Crystal & Method & Remark & Work of separation (WoS) [J m⁻²] \\
\hline
rutile-structured SnO$_2$(110)/Cu(111) interface & ML-r2SCAN+rVV10 & this method failed a lab check & 1.61 \\
ilmenite-structured ZnTiO$_3$(0001)/Bi(0001) interface & ML-r2SCAN+rVV10 & this method failed a lab check & 0.48 \\
Ga-terminated 211 MAX-structured Ti$_2$GaC(0001)/Au(001) interface & ML-r2SCAN+rVV10 & this method failed a lab check & 2.76 \\
V-terminated A15-structured V$_3$Si(001)/AgMg(110) interface & ML-r2SCAN+rVV10 & this method failed a lab check & 2.55 \\
B-terminated aluminium diboride-structured ScB$_2$(11$\bar{2}$1)/AgMg(110) interface & ML-r2SCAN+rVV10 & this method failed a lab check & 2.57 \\
In$_2$O$_3$(110) (bixbyite type)/Ni(001) interface & ML-r2SCAN+rVV10 & this method failed a lab check & 2.20 \\
TiO$_2$(101) (rutile type)/Ba(110) interface & ML-r2SCAN+rVV10 & this method failed a lab check & 1.83 \\
Al-terminated 211 MAX-structured Nb$_2$AlC(0001)/Rh(001) interface & ML-r2SCAN+rVV10 & this method failed a lab check & 5.45 \\
ζ-Fe2N-structured Mo$_2$C(111)/Co(0001) interface & ML-r2SCAN+rVV10 & this method failed a lab check & 3.70 \\
ζ-Fe2N-structured V$_2$C(111)/Ni(111) interface & ML-r2SCAN+rVV10 & this method failed a lab check & 4.03 \\
Mg-terminated aluminium diboride-structured MgB$_2$(0001)/Ni(111) interface & ML-r2SCAN+rVV10 & this method failed a lab check & 3.53 \\
TiO$_2$(100) (rutile type)/Be(0001) interface & ML-r2SCAN+rVV10 & this method failed a lab check & 0.96 \\
CuAl2-structured Ni$_2$B(101)/TiAl(101) interface & ML-r2SCAN+rVV10 & this method failed a lab check & 4.50 \\
B-type pentoxide-structured Ta$_2$O$_5$(100)/Ni(001) interface & ML-r2SCAN+rVV10 & this method failed a lab check & 1.51 \\
TiAl(101) on HfO2(110) (polar orthorhombic hafnia structure) & ML-r2SCAN+rVV10 & this method failed a lab check & 1.98 \\
Al-terminated 211 MAX-structured Ti$_2$AlN(0001)/Re(0001) interface & ML-r2SCAN+rVV10 & this method failed a lab check & 4.34 \\
FeB-structured ZrSi(210)/Tl(0001) interface & ML-r2SCAN+rVV10 & this method failed a lab check & 1.27 \\
anti-CdI2-structured Nb$_2$C(01$\bar{1}$2)/Ca(001) interface & ML-r2SCAN+rVV10 & this method failed a lab check & 1.93 \\
orthorhombic perovskite-structured LaScO$_3$(001)/Cu$_3$Au(111) interface & ML-r2SCAN+rVV10 & this method failed a lab check & 1.13 \\
Pt(111) on CaO(001) (rock salt structure) & ML-r2SCAN+rVV10 & this method failed a lab check & 1.17 \\
α-MoB-structured WB(112)/Pt(111) interface & ML-r2SCAN+rVV10 & this method failed a lab check & 4.37 \\
SiC(110) (zinc blende type)/Ag(111) interface & ML-r2SCAN+rVV10 & this method failed a lab check & 1.87 \\
B-terminated aluminium diboride-structured ZrB$_2$(0001)/Ce(001) interface & ML-r2SCAN+rVV10 & this method failed a lab check & 5.32 \\
delafossite-structured PtCoO$_2$(01$\bar{1}$2)/Ce(111) interface & ML-r2SCAN+rVV10 & this method failed a lab check & 4.10 \\